Formula	Space group	Method	Result
La2Pt7Sn12	P-6	ML-DFT (r2SCAN)	real part of the dielectric function at 633 nm 0.8
Ba2Sr3Zn7Ag6	P42/nmc, No. 137	ML-DFT (r2SCAN)	maximum plasma energy ħω_p 3.98 eV
Sc6NSe5	C2/m, No. 12	ML-DFT (r2SCAN)	maximum plasma energy ħω_p 2.56 eV
Ag2CuAs2O7	C2/c, No. 15	ML-DFT (r2SCAN)	maximum phonon frequency 888 cm^-1